Properties predicted by machine learning for real and hypothetical materials (not calculations).

* intermetallic Rh₄AgNi₃ in No. 166, (0001) face: ML-r²SCAN work function 4.45 eV
* TaTiSn₃As₆Pb₆ in No. 1: ML-r²SCAN phonon-limited resistivity at 300 K 112 μΩ cm
* SnS monolayer/IrTe₂: ML-r2SCAN+rVV10 unrelaxed work of separation 0.39 J/m²
* potassium gallium manganese oxide K₄Ga₃Mn₃O₁₂ in No. 218, at 300 kelvin: ML-r²SCAN isotopically pure lattice thermal conductivity 1.36 W/(m K)
* calcium manganese tungsten oxide CaMn₇W₈O₃₂ in No. 169: ML-r2SCAN+U shear modulus 54 GPa
* amorphous Al70Si19Ti11 oxide: ML-r²SCAN (remark: a learned potential made the glass) estimated gap with tail states 3.18 eV
* crystalline NbRh/a-HfO₂, with 4.5 O/nm² at the interface: ML-r²SCAN (remark: a learned potential made the glass; this method failed a lab check) effective work function 4.36 eV
* ZrMnSn in P4/nmm: ML-r²SCAN bulk modulus 93 GPa
* Sm₂O₂Te(101) on BeTe(110): ML-r2SCAN+rVV10 (remark: this method failed a lab check) work of separation 0.30 J/m²
* intermetallic DyZrZn in No. 67: ML-r²SCAN plasma frequency 3.16 eV
* LaScO₃/PbZrO₃ heterojunction, strained to SrZr₀.₂₅Hf₀.₇₅O₃ (001): an ML model of a dielectric-dependent hybrid with spin–orbit coupling (remark: this method failed a lab check) hole barrier from the first layer into the second -0.83 eV
* francium gold oxide FrAuO₂ in No. 63, (100) face: ML-r²SCAN surface energy 0.18 J/m2
* hexagonal CdS(101̄0) on Ba₃TiS₅(001): ML-r2SCAN+rVV10 (remark: this method failed a lab check) work of separation 0.77 J/m²
* OSrSc₁₀ in No. 47: ML-r²SCAN estimated band gap 0.00 eV
* KAg2PO4 in Pmn21: ML-HSE06 formation energy -1.53 eV/atom
* intermetallic AgAu in No. 166, (0001) face: ML-r²SCAN work function 4.68 eV
* ThIn2SbAu2 in P-62m: ML-r²SCAN plasma frequency 2.99 eV
* La₂O₃–Nb₂O₅–Sc₂O₃ glass (55 mol% La₂O₃, 33 mol% Nb₂O₅, 12 mol% Sc₂O₃): ML-r2SCAN+rVV10 (remark: a learned potential made the glass) Young's modulus 84 GPa
* monolayer Bi2Se3 on ZrSiS: ML-r2SCAN+rVV10 unrelaxed work of separation 0.30 J/m²
* PdRu on amorphous Al2O3: ML-r²SCAN (remark: a learned potential made the glass; this method failed a lab check) effective work function 4.74 eV
* molybdenum tin sulfide Mo₄SnS₄ in No. 71, (001) face: ML-r²SCAN work function 4.77 eV
* Cu₂SiErTe₄ in No. 121: ML-r2SCAN+rVV10 (remark: 4f levels left out) estimated band gap 0.00 eV
* Sr(0001) on Nd₂S₃(101): ML-r2SCAN+rVV10 (remark: this method failed a lab check) work of separation 1.30 J/m²
* scandium bismuth telluride Sc₅Bi₄Te in No. 87: ML-PBEsol bulk modulus 66 GPa